Estimates, from a fitted model

For each compound: ML-estimated band gap [electron volts]; ML-estimated polycrystalline bulk modulus [GPa]; ML-estimated fusion temperature [K]
Ba₂Al₁.₉₉Eu₀.₀₁GeO₇ = 5.61 93 1892
Li₀.₅Tl₀.₅Sb₃PbS₆ = 1.44 28.9 840
CrZn₂SbTe₅ = 0.42 33.9 982
HgGaAlTa₀.₀₈S₃.₉₂ = 2.95 46.5 1282
Tb₀.₀₁ErB₀.₉₉O₃ = 7.03 174 1913
aluminum gallium antimonide (Al₀.₀₅Ga₀.₉₅Sb) = 0.78 56 954
Sc5S7 = 2.26 68 1960
tetragonal Ge₀.₈₅Si₀.₁₅O₂ (P4₂/mnm) = 5.13 258 1526
rubidium terbium cadmium selenide (RbTb₉Cd₄Se₁₈) = 1.90 56 1631
Cu₆In₃Al₃Eu₄O₂₁ = 2.04 151 1673
ZnS₀.₀₄O₀.₉₆ = 3.18 137 2034
Ba₁.₇₂₄H₂.₄₄₇Br₀.₂₅Cl₀.₇₅ = 3.21 30.1 1087
molybdenum manganese selenide (Mo₀.₃Mn₀.₇Se₂) = 1.05 38.0 1150
monoclinic K₃ErSe₀.₀₃S₂.₉₇O₁₂ (Pc) = 6.93 34.1 1000
tetragonal strontium tin antimonide (SrSnSb₂) (I4̄2d) = 0.20 38.8 964
BaGe2LaS6 = 2.92 42.0 1347